Predictions of a model fitted to DFT.

amorphous 19.5Al₂O₃–34.9SnO₂–30.9SiO₂–14.8In₂O₃ (mol%) was studied in ML-r²SCAN+rVV10 (remark: a learned potential made the glass), where its per-atom formation energy equals -2.42 eV per atom.
amorphous Si64Al30B6 oxynitride with 16% N was studied in ML-r²SCAN+rVV10 (remark: a learned potential made the glass), where its per-atom formation energy equals -2.63 eV per atom.
Within ML-r²SCAN+rVV10, amorphous Zr₀.₅₁Y₀.₂₅Si₀.₂Hf₀.₀₄O₁.₄₃₄N₀.₂₉₄ (remark: a learned potential made the glass) is found to have a per-atom formation energy of -3.23 eV per atom.
amorphous Sn49In45Ga6 oxide was studied in ML-r²SCAN+rVV10 (remark: a learned potential made the glass), where its per-atom formation energy equals -1.78 eV per atom.
Within ML-r²SCAN+rVV10, amorphous Si₁₈B₄₄C₂₆H₁₂ (1.835 g/cm3) (remark: a learned potential made the glass) is found to have a per-atom formation energy of 0.29 eV per atom.
amorphous 44.9La₂O₃–24.6Sc₂O₃–30.5HfO₂ (mol%) was studied in ML-r²SCAN+rVV10 (remark: a learned potential made the glass), where its per-atom formation energy equals -3.76 eV per atom.
Within ML-r²SCAN+rVV10, amorphous 94.7ZnO–5.3Ga₂O₃ (mol%) (remark: a learned potential made the glass) is found to have a per-atom formation energy of -1.58 eV per atom.
Within ML-r²SCAN+rVV10, amorphous 80HfO₂–20SiO₂ (mol%) (remark: a learned potential made the glass) is found to have a per-atom formation energy of -3.56 eV per atom.
amorphous Si₁₁Te₄₄Se₄₅ was studied in ML-r²SCAN+rVV10 (remark: a learned potential made the glass), where its per-atom formation energy equals -0.06 eV per atom.
Within ML-r²SCAN+rVV10, amorphous Ge₂₆In₂₉As₁₅Te₃₀ (remark: a learned potential made the glass) is found to have a per-atom formation energy of -0.08 eV per atom.
amorphous Bi₆Te₈₀S₁₄ was studied in ML-r²SCAN+rVV10 (remark: a learned potential made the glass), where its per-atom formation energy equals 0.08 eV per atom.
amorphous Zr₄₈N₂₆Sr₁₆H₁₀ (3.127 g/cm3) was studied in ML-r²SCAN+rVV10 (remark: a learned potential made the glass), where its per-atom formation energy equals -0.57 eV per atom.
Within ML-r²SCAN+rVV10, amorphous 67.5SiO₂–20.5K₂O–11.9B₂O₃ (mol%) (remark: a learned potential made the glass) is found to have a per-atom formation energy of -2.75 eV per atom.
Within ML-r²SCAN+rVV10, amorphous Sn53Zr21Ti20Zn6 oxide (remark: a learned potential made the glass) is found to have a per-atom formation energy of -2.48 eV per atom.
amorphous Si67C33 at 2.531 g/cm³ was studied in ML-r²SCAN+rVV10 (remark: a learned potential made the glass), where its per-atom formation energy equals 0.25 eV per atom.
amorphous As₂₈Ge₂₇Te₄₀Se₅ was studied in ML-r²SCAN+rVV10 (remark: a learned potential made the glass), where its per-atom formation energy equals 0.06 eV per atom.
Within ML-r²SCAN+rVV10, amorphous 82.7Al₂O₃–9.6Sc₂O₃–7.7MgO (mol%) (remark: a learned potential made the glass) is found to have a per-atom formation energy of -3.28 eV per atom.
amorphous Co₆₀Si₂₃Nb₁₇ was studied in ML-r2SCAN meta-GGA (remark: a learned potential made the glass), where its per-atom formation energy equals -0.17 eV per atom.
amorphous W75Ta25 oxide was studied in ML-r²SCAN+rVV10 (remark: a learned potential made the glass), where its per-atom formation energy equals -2.39 eV per atom.
amorphous Sb24Ge22Se54 was studied in ML-r²SCAN+rVV10 (remark: a learned potential made the glass), where its per-atom formation energy equals -0.14 eV per atom.
amorphous Fe₂₆H₃₆N₃₈ (1.872 g/cm3) was studied in ML-r²SCAN+rVV10 (remark: a learned potential made the glass), where its per-atom formation energy equals -0.12 eV per atom.
amorphous B₅₇N₃₁H₁₂ (2.849 g/cm3) was studied in ML-r²SCAN+rVV10 (remark: a learned potential made the glass), where its per-atom formation energy equals -0.43 eV per atom.
amorphous Ni₆₉Al₁₇P₁₄ was studied in ML-r2SCAN meta-GGA (remark: a learned potential made the glass), where its per-atom formation energy equals -0.39 eV per atom.
amorphous Nb76Sn17Zn7 oxide was studied in ML-r²SCAN+rVV10 (remark: a learned potential made the glass), where its per-atom formation energy equals -2.64 eV per atom.